Surrogate-model predictions

Fd-3m Bi2Ru2O7(110) on F-43m VFeSb(110) by estimated r2SCAN+rVV10 (remark: this method failed a lab check: work of separation) => ideal work of separation 2.73 J m-2